{"compound": "Ac2GeFeO6", "space_group": "Cmmm, #65", "method": "ML-r²SCAN+U shifted to the HSE06 gap", "direct absorption onset at α = 10 μm⁻¹ [eV]": 5.0}
{"compound": "Fm-3m PbTe(100) on P21/m HfSe3(001)", "method": "ML-r²SCAN+rVV10", "minimum distance across the interface d_min [Å]": 3.6}